Q: What does ML-r2SCAN with HSE06 band edges give for Ge substituting for P (GeP) in HgGaPS (R3m) (remark: further charges may be stable)?
A: The transition level above valence band (0/-1) is 0.25 eV.

Task: estimate the ML model of a dielectric-dependent hybrid + spin-orbit coupling result for β-Ga$_{2}$O$_{3}$/β-AlGaO$_{3}$, (010) orientation, at the in-plane lattice constant of β-Al$_{0.75}$In$_{0.25}$GaO$_{3}$ (remark: this method failed a lab check).
Answer: hole barrier from the first layer into the second 0.00 eV

Task: estimate the ML-DFT-r2SCAN result for Cd₄GeAsI(001) (Fdd2, #43).
Answer: surface energy 0.29 J/m2

Q: What does ML-DFT-r2SCAN give for the (105) face of YMnRuP$_{2}$ (I-4m2)?
A: The work function is 3.67 eV.

Task: estimate the ML-DFT-r2SCAN result for Hf$_{10}$Ta$_{2}$TiBi$_{4}$N$_{12}$ (Cmc2$_{1}$).
Answer: bulk modulus 118 GPa

Task: estimate the ML-DFT-r2SCAN result for Na$_{2}$CuF$_{5}$ (Imm2) (remark: without LO-TO splitting).
Answer: highest zone-center phonon 581 cm-1

Q: What does ML-r2SCAN+rVV10 give for a film of trigonal SnS$_{2}$(0001) on tetragonal Si$_{3}$Ge(112) [diamond structure (110)] (remark: this method failed a lab check)?
A: The work of separation is 1.09 J/m².

Q: What does ML-DFT-r2SCAN give for BaVTe₂Se (P2₁, #4)?
A: The formation energy is -1.24 eV/atom.

Task: estimate the ML-DFT-r2SCAN result for K$_{2}$MgHfO$_{4}$ (P2/m).
Answer: electron effective mass 0.75 m_e

Q: What does ML-DFT-r2SCAN give for Ca$_{3}$Rh$_{2}$As$_{4}$ (C2/m)?
A: The predicted band gap is 0.00 eV.

Q: What does ML-DFT-r2SCAN give for H-terminated diamond(111) with a Zr$_{5}$Te$_{4}$ overlayer?
A: The interface energy is -0.35 J/m².

Task: estimate the ML-DFT-r2SCAN result for a dilute Ca solute in W (Im-3m).
Answer: heat of solution from its element 3.91 eV

Q: What does ML-DFT-r2SCAN give for GaSb(100) with a TiGa$_{3}$ overlayer?
A: The interface energy is 1.09 J/m².

Q: What does ML-DFT-HSE06 give for Sr$_{3}$Mn$_{3}$Ge$_{2}$SbO$_{14}$ (P6$_{3}$/mmc)?
A: The electronic permittivity is 3.62.

Task: estimate the ML-DFT-r2SCAN result for La$_{4}$AgIr$_{2}$ (C2/m).
Answer: bulk modulus 46.1 GPa

Q: What does ML-r2SCAN+rVV10 give for Ag$_{15}$In$_{4}$CrO$_{20}$ (I-4)?
A: The bulk modulus is 118 GPa.

Q: What does ML-DFT-r2SCAN give for Y at infinite dilution in indium metal (Im-3m)?
A: The heat of solution from its element is -1.49 eV.

Q: What does ML-HSE06 + spin-orbit coupling give for CdSe/CdMgTe (Cd fraction 0.8125), (001) orientation, at the in-plane lattice constant of GaSb (remark: this method failed a lab check)?
A: The electron barrier from the first layer into the second is 0.92 eV.

Q: What does ML-DFT-r2SCAN give for non-crystalline silicon yttrium lanthanum oxynitride (Y/(Si+Y+La) = 0.31, La/(Si+Y+La) = 0.06, N/(N+O) = 0.35) (remark: a learned potential made the glass)?
A: The predicted gap with tail states is 3.49 eV.

Task: estimate the ML-DFT-r2SCAN result for SrB2O3(OH)2 (P21/c).
Answer: hole mass 8.3 m_e

Task: estimate the ML-r2SCAN+rVV10 with HSE06 band edges result for Ho substituting for Te (HoTe) in aluminium monotelluride (R-3m) (in the growth regime where the defect forms most readily) (remark: further charges may be stable).
Answer: formation energy with Fermi level in mid gap 3.15 eV

Q: What does ML-DFT-r2SCAN give for GaRhF$_{6}$ (R-3)?
A: The electron effective mass is 3.0 m_e.

Q: What does ML-r2SCAN with hybrid band edges give for the Al$_{0.9}$Si$_{0.1}$O$_{1.33}$N$_{0.15}$/SiGe insulator-semiconductor interface (remark: a learned potential made the glass; this method failed a lab check)?
A: The electron barrier is 2.02 eV.

Task: estimate the ML-r2SCAN+rVV10 result for a film of tetragonal Cr$_{5}$B$_{3}$(112) on orthorhombic CaSO$_{4}$(010) (remark: this method failed a lab check).
Answer: work of separation 0.89 J/m²